According to ML-r²SCAN, WTi₃Sc₄N₈ [R3̄m] has an incompressibility of 266 GPa. At the ML-r2SCAN+rVV10 level, LiSn₅H₃O₄Br₂·H₂O [P1] shows an incompressibility of 19.4 GPa. At the ML-r2SCAN+rVV10 level, Hg2Sn3Se8 [C2/m] shows an incompressibility of 40.4 GPa. At the ML-r²SCAN level, TiPtTa [Imm2] shows an incompressibility of 215 GPa. According to ML-r²SCAN, In3GeO6 [R3] has an incompressibility of 166 GPa. At the ML-r2SCAN+rVV10 level, Ge₂Al₃ [P3̄m1] shows an incompressibility of 73 GPa. According to ML-r²SCAN, ZnHf₅Ge₃ [P6₃/mcm] has an incompressibility of 139 GPa. At the ML-r²SCAN level, USrSiO₆ [P4₂/m] shows an incompressibility of 90 GPa. At the ML-r²SCAN level, Sc2Ni8P [Amm2] shows an incompressibility of 175 GPa. According to ML-r²SCAN, La₆Co₃Si₈Ni₄Pt₃ [Amm2] has an incompressibility of 116 GPa. According to ML-r2SCAN+U, magnesium sulfate [Pmn2₁] has an incompressibility of 77 GPa. At the ML-r²SCAN level, IrCa₂Si [R3m] shows an incompressibility of 38.8 GPa. At the ML-r²SCAN level, ZnAg₂GeTe₄ [I4̄2m] shows an incompressibility of 45.8 GPa. At the ML-r²SCAN level, Ge₂Ta₉O₆ [P6̄2m] shows an incompressibility of 207 GPa. According to ML-PBEsol, Zr9W4B [P63/mmc] has an incompressibility of 145 GPa. According to ML-r2SCAN+D4, CuS [P-421m] has an incompressibility of 90 GPa.